Surrogate-model predictions

Calculations on Ba on B's site next to Cd on B's site in BN [F-43m] with ML-estimated hybrid DFT (HSE06) yield a binding energy (positive if they attract) (Ba_B(+1) + Cd_B(0) → Ba_B–Cd_B(+1)) of 1.2 eV. With ML-estimated hybrid DFT (HSE06), we obtain for a substitutional O impurity at the N site neighboring a substitutional P impurity at the Al site in aluminum nitride (AlN) a binding energy (positive if they attract) (between neutral defects) of 2.21 eV. Calculations on a substitutional Sn impurity at the Ga site neighboring a C interstitial in monoclinic gallium oxide with ML-predicted hybrid DFT (HSE06) yield a binding energy (positive if they attract) (Sn_Ga(+1) + C_i(+2) → Sn_Ga–C_i(+3)) of -0.79 eV. Calculations on Lu on Mg's site next to Sc on Mg's site in MgO [Fm-3m] with surrogate hybrid DFT (HSE06) yield a binding energy (positive if they attract) (Lu_Mg(+1) + Sc_Mg(0) → Lu_Mg–Sc_Mg(+1)) of 0.18 eV. Calculations on Ta on Zn's site next to Ta on Zn's site in zinc-blende ZnSe [F-43m] with ML-predicted hybrid DFT (HSE06) yield a binding energy (positive if they attract) (Ta_Zn(0) + Ta_Zn(0) → Ta_Zn–Ta_Zn(0)) of 0.77 eV. Calculations on a substitutional C impurity at the O site neighboring a substitutional Ti impurity at the Sn site in rutile tin dioxide [No. 136] with estimated hybrid DFT (HSE06) yield a binding energy (positive if they attract) (between neutral defects) of 0.48 eV. With ML-predicted hybrid DFT (HSE06), we obtain for a substitutional N impurity at the C site neighboring a substitutional Ti impurity at the Si site in 3C-silicon carbide [No. 216] a binding energy (positive if they attract) (N_C(+1) + Ti_Si(0) → N_C–Ti_Si(+1)) of 0.44 eV. Calculations on a substitutional Ge impurity at the Si site neighboring a N-on-O antisite defect in sinoite (disilicon dinitride oxide) with surrogate hybrid DFT (HSE06) yield a binding energy (positive if they attract) (Fermi level at the valence band's top) of 0.19 eV.